Machine-learning estimates, not calculations

Q: What does ML-estimated HSE06 give for Ba on Ge's site next to interstitial H in rutile GeO2 (P42/mnm) (remark: shallow levels aren't counted)?
A: The (0/-) acceptor level above the valence band is 1.34 eV.

Q: What does estimated HSE06 give for the Te–Y complex (Te_As–Y_Ga) in GaAs?
A: The E_bind for p-type limit, E_F = E_v (positive if bound) is 0.05 eV.

Task: estimate the ML-estimated HSE06 result for P on Sc's site next to interstitial O in cubic Sc2O3 (Ia-3) (remark: shallow levels aren't counted).
Answer: (3+/2+) triple donor level above the valence band 0.49 eV

Q: What does ML-predicted HSE06 give for the S–Zr complex (S_O–Zr_Zn) in InGaZnO4 (#10) (ordered arrangement of the alloy atoms)?
A: The E_bind for S_O (q = +4) + Zr_Zn (q = +2) -> (S_O–Zr_Zn) (q = +6) (positive if bound) is -2.03 eV.

Task: estimate the estimated r²SCAN result for interstitial Ni (Ni_i) diffusion in InP (q = 0).
Answer: migration barrier 0.7 eV

Q: What does ML-estimated HSE06 give for the Sc–Zn complex (Sc_Si–Zn_Si) in 4H-SiC (#186)?
A: The E_bind for Sc_Si (q = -1) + Zn_Si (q = -2) -> (Sc_Si–Zn_Si) (q = -3) (positive if bound) is -0.9 eV.

Task: estimate the estimated HSE06 result for the Mo–Zr complex (Mo_Ga–Zr_Ga) in GaN (remark: shallow levels aren't counted).
Answer: (2+/+) double donor level above the valence band 2.02 eV

Q: What does ML-HSE06 give for Al on Mo's site next to La on Mo's site in 2H-MoS2 (P63/mmc)?
A: The E_bind for p-type limit, E_F = E_v (positive if bound) is 1.33 eV.

Task: estimate the surrogate HSE06 result for the P–N complex (P_Sn–N_i) in rutile SnO2 (#136).
Answer: E_bind for P_Sn (q = +1) + N_i (q = 0) -> (P_Sn–N_i) (q = +1) (positive if bound) 0.93 eV

Task: estimate the surrogate HSE06 result for Na on Ca's site next to Te on F's site in CaF2 (Fm-3m).
Answer: E_bind for Na_Ca (q = -1) + Te_F (q = +3) -> (Na_Ca–Te_F) (q = +2) (positive if bound) 2.45 eV

Q: What does estimated HSE06 give for C on O's site next to interstitial Fe in beta-Ga2O3 (C2/m)?
A: The E_bind for C_O (q = 0) + Fe_i (q = +1) -> (C_O–Fe_i) (q = +1) (positive if bound) is 0.5 eV.

Q: What does ML-estimated HSE06 give for the Al–Ge complex (Al_Ga–Ge_In) in CuAu-I ordered InGaAs2 (#115) (ordered arrangement of the alloy atoms)?
A: The E_bind for neutral pair from neutral constituents (positive if bound) is -0.02 eV.

Task: estimate the ML-predicted HSE06 result for Cd on Si's site next to interstitial vanadium (V, which isn't a vacancy) in α-quartz SiO2 (P3221) (remark: shallow levels aren't counted).
Answer: (2+/+) double donor level above the valence band 0.35 eV

Task: estimate the ML-estimated HSE06 result for Ti on Hf's site next to interstitial Hf in monoclinic HfO2 (P21/c).
Answer: E_bind for Ti_Hf (q = 0) + Hf_i (q = +3) -> (Ti_Hf–Hf_i) (q = +3) (positive if bound) 1.44 eV

Q: What does ML-estimated HSE06 give for P on O's site next to interstitial N in Cu2O (Pn-3m)?
A: The E_bind for neutral pair from neutral constituents (positive if bound) is 1.37 eV.

Q: What does ML-HSE06 give for Ga on Hf's site next to La on Hf's site in HfZrO4 (Pc) (an ordered alloy) (remark: shallow levels aren't counted)?
A: The (2-/4-) transition level above the valence band is 5.46 eV.